Q: What does ML-r2SCAN+rVV10 give for the (011) CsYI<sub>4</sub> surface in C2/c?
A: The E<sub>surf</sub> is 0.15 J/m².

Q: What does ML-r2SCAN+rVV10 give for the (121) Pt<sub>4</sub>CuSb<sub>3</sub> surface in Ibam?
A: The E<sub>surf</sub> is 0.95 J/m².

Task: estimate the ML-r²SCAN result for the (051) ScNbB<sub>2</sub> surface in Amm2.
Answer: E<sub>surf</sub> 2.47 J/m²

Q: What does ML-r²SCAN give for the (211) Hf<sub>7</sub>Sn<sub>8</sub>ZrO<sub>32</sub> surface in Fmmm?
A: The E<sub>surf</sub> is 1.53 J/m².

Task: estimate the ML-r²SCAN result for the (1-10) Ag<sub>2</sub>BiCaS<sub>4</sub> surface in P1.
Answer: E<sub>surf</sub> 0.38 J/m²

Task: estimate the ML-r2SCAN+rVV10 result for the (0001) Pb<sub>2</sub>Y<sub>8</sub>N<sub>7</sub> surface in P6<sub>3</sub>/mmc.
Answer: E<sub>surf</sub> 0.41 J/m²

Task: estimate the ML-r²SCAN result for the (001) HfTaAg surface in P4/nmm.
Answer: E<sub>surf</sub> 1.35 J/m²

Q: What does ML-r2SCAN+rVV10 give for the (20-1) CsAgBi<sub>2</sub>S<sub>4</sub> surface in P2<sub>1</sub>/m?
A: The E<sub>surf</sub> is 0.43 J/m².